Estimates, from a fitted model

# ML-estimated volume per atom [Å³]; ML-estimated highest phonon frequency [wavenumbers]; ML-estimated melting point [K]; ML-estimated bulk modulus [gigapascals]; ML-estimated Debye temperature [K]
In9I2 30 120 470 30 120
BI5O5BrNF4 20 1400 460 17 150
NdTa14S2 18.3 350 2400 190 250
Ge5Mo8 14.9 340 2100 230 490
NaEuGePd2Au 20 240 1200 73 200
Ca7BH3O16C3 11.6 2600 1400 68 460
Cs3Eu3CdSi3S13 27 550 1300 30 200
Er2Co2Br 21 250 1500 66 230
Sr3MoRu2O9 12.3 770 1800 170 400
Sr3Tl2O6 15.8 550 1600 100 300
Gd3MoO7 13.4 810 2100 120 400
GeLiO4Sm 12.0 780 1600 120 460
FeTiTaO6 11.2 850 1800 190 540
RbCaSb 40 190 1300 22 180
HgFeN5H2 12.9 3000 590 30 240
KOs2S6 (space group Fd-3m) 20 440 1200 62 240
AlCu9Te2S5 17.5 420 1200 76 250
CsK2Fe3V4ClO14 15.9 950 1400 50 340
ErAgP2 18.5 330 1400 100 300
Zn2Ir7Si4 13.8 420 1700 240 310
BaCu5.52Ag0.48P2 16.5 320 1300 80 280
BaSnS1.22O0.78 26 560 1200 37 200
MgAgP 18.0 300 1400 76 320
Ag2BaSe2 26 160 1400 47 180
SrCu2P2O8 12.5 1200 1400 64 410
LuBIr3 14.3 510 2300 240 300
ZnH1.8F0.2 10.8 1700 480 30 320
CaNb2As6O21 14.4 1000 1100 46 380
Ta3Bi 19.1 220 2000 160 230
Sr4Mn2NiO9 (space group P321) 12.9 690 1900 130 430
Ni2MnCd 13.8 240 1300 120 270
RbNaMo3O10 15.4 990 930 33 270